ML-r2SCAN meta-GGA gives Ca16Sc3ZnNi12 (Pmm2) an ε2^inter(0.75 eV) of 43.
ML-r2SCAN meta-GGA gives Ba2BN2I (Pnna) an estimated V(dE_g/dV) of -1.7 eV.
ML-r²SCAN+rVV10 predicts that LaBiSnS5 (Pnnm) has a VB1–VB2 splitting of 0.01 eV.
ML-r2SCAN meta-GGA predicts that Pt2NiGe (P4/mmm) has a density of 16 g cm⁻³.